In place of calculations or measurements, all entries below give a machine-learned model's estimate of what the named method would yield. Some random noise has been added.

At the ML-estimated r2SCAN+rVV10 level, the work of separation (relaxed separated slabs minus the joined interface, per unit area, with the impurity on its preferred side) for a layer of Re(0001) on a substrate of Si3N4(0001) (β-silicon nitride structure) with 12.0 atoms of B per square nanometre sandwiched between them (remark: this method failed its lab check) is 3.6 J/m2.
Question: For a film of Au(001) on Pd2Si(0001) (Fe2P structure) with 9.2e14 P atoms per square centimetre at the interface (remark: not checked against measurements), what is the relaxed work of adhesion in ML-estimated r2SCAN? Answer: 1.19 J/m2.
We consider a film of Ru(0001) on PbO(001) (litharge structure) with 2.1 C atoms per square nanometre at the interface (remark: not checked against measurements), for which the ML-estimated r2SCAN work of separation (relaxed separated slabs minus the joined interface, per unit area, with the impurity on its preferred side) is about 0.47 J/m2.
Entry for the In(101)/cubic perovskite-type SrMoO3(110) boundary decorated with 7.2 atoms/nm² of O (remark: not checked against measurements): ML-estimated r2SCAN film-substrate work of separation (including relaxation, with the impurity remaining on the surface where it is more stable) = 1.5 J/m2.
Checked the ML-estimated r2SCAN work of adhesion (energy per area to part the interface into relaxed surfaces, leaving the impurity where the energy is lower) for the Ba(110)-on-Y-ended YB2(11-21) (aluminium diboride structure) interface carrying Cr at 1 monolayer coverage (remark: not checked against measurements) and got about 1.2 J/m2.
For Bi(0001) bonded to β-gallia-type Ga2O3(100) with 9.5e14 Si atoms per square centimetre in between (remark: not checked against measurements), the interfacial work of separation (both surfaces relaxed, impurity retained by the one that binds it more strongly) at the ML-estimated r2SCAN level of theory is 0.49 J/m2.
We consider the Ta(110)-on-TiO2-ended cubic perovskite-type SrTiO3(001) interface carrying F at an areal density of 6.6 nm^-2 (remark: this method failed a lab check: a work of adhesion's change between two substrates), for which the ML-estimated r2SCAN+rVV10 separation energy per unit area (after relaxation, impurity kept on the side that minimizes the energy) is 1.43 J/m2.
For the Ni(111)/zircon-type ZrSiO4(101) junction incorporating an amount of S equivalent to 0.18 ML (remark: this method failed a lab check: a work of adhesion's change between two substrates), the ML-estimated r2SCAN+rVV10 relaxed work of separation (impurity left on the energetically preferred surface) is 0.8 J/m².
